Rough figures, taken from calculations and perturbed at random.

Entry for a pair made of a substitutional nitrogen impurity at the oxygen site and a substitutional titanium impurity at the zirconium site (N(O)–Ti(Zr)) in monoclinic ZrO2: approximate HSE06 hybrid DFT binding energy (positive if they attract) (N_O(+2) + Ti_Zr(0) → N_O–Ti_Zr(+2)) = about 0.98 eV.
For reference, the approximate PBE0 binding energy (positive if they attract) (Ga_Hf(-1) + Ta_Hf(-1) → Ga_Hf–Ta_Hf(-2)) for a pair made of a substitutional gallium impurity at the hafnium site and a substitutional tantalum impurity at the hafnium site (Ga(Hf)–Ta(Hf)) in HfZrO4 (Pc, ordered alloy phase) is about 0.33 eV.
When a pair made of a substitutional lanthanum impurity at the zirconium site and a substitutional nitrogen impurity at the oxygen site (La(Zr)–N(O)) in ZrSiO4 (I4_1/amd) (remark: La_Zr–N_O(+3) may not be converged; the host may rearrange around La_Zr–N_O(+3); the host may rearrange around N_O(+4)) is treated with approximate PBE0, the binding energy (positive if they attract) (La_Zr(-1) + N_O(+4) → La_Zr–N_O(+3)) is about 1.09 eV.
For the binding energy (positive if they attract) (Fermi level at the valence band's top) of a pair made of a substitutional boron impurity at the silicon site and an oxygen vacancy defect (B(Si)–v(O)) in HfSiO4 (I4_1/amd), approximate HSE06 hybrid DFT yields about 1.34 eV.
Next is a pair made of a substitutional carbon impurity at the oxygen site and a substitutional calcium impurity at the gallium site (C(O)–Ca(Ga)) in beta-Ga2O3, where approximate r2SCAN meta-GGA puts the binding energy (positive if they attract) (C_O(-1) + Ca_Ga(-1) → C_O–Ca_Ga(-2)) at -1.2 eV.
Note that the approximate HSE06 hybrid DFT binding energy (positive if they attract) (Mg_Ga(-1) + Mg_Ga(-1) + h⁺ → Mg_Ga–Mg_Ga(-1)) for a pair made of a substitutional magnesium impurity at the gallium site and a substitutional magnesium impurity at the gallium site (Mg(Ga)–Mg(Ga)) in zinc blende GaP is about -0.45 eV.
Applied to a pair made of nitrogen in an interstitial position and oxygen in an interstitial position (N(i)–O(i)) in 4H-SiC (remark: N_i–O_i can rearrange into a lower defect; N_i can rearrange into a lower defect), approximate HSE06 hybrid DFT gives the binding energy (positive if they attract) (N_i(-1) + O_i(0) → N_i–O_i(-1)) as about 2.06 eV.
What does approximate r2SCAN meta-GGA give for the binding energy (positive if they attract) (C_N(0) + C_N(0) → C_N–C_N(0)) of a pair made of a substitutional carbon impurity at the nitrogen site and a substitutional carbon impurity at the nitrogen site (C(N)–C(N)) in wurtzite AlN? about 0.4 eV.
The predicted binding energy (positive if they attract) (Ca_Hf(-2) + Mg_Hf(0) → Ca_Hf–Mg_Hf(-2)) for a pair made of a substitutional calcium impurity at the hafnium site and a substitutional magnesium impurity at the hafnium site (Ca(Hf)–Mg(Hf)) in monoclinic HfO2 (P2_1/c) (remark: the host may rearrange around Ca_Hf–Mg_Hf(-2)), using approximate PBE0, is about 1.30 eV.
With the approximate HSE06 hybrid DFT functional, the binding energy (positive if they attract) (Fermi level at the conduction band's bottom) for a pair made of a substitutional gallium impurity at the cadmium site and a substitutional phosphorus impurity at the tellurium site (Ga(Cd)–P(Te)) in zinc blende CdTe (F-43m) works out to about 0.13 eV.
In the approximate HSE06 hybrid DFT description of a pair made of a substitutional fluorine impurity at the oxygen site and an oxygen vacancy defect (F(O)–v(O)) in α-quartz GeO2 (P3_121), the binding energy (positive if they attract) (Fermi level at the conduction band's bottom) is 0.53 eV.
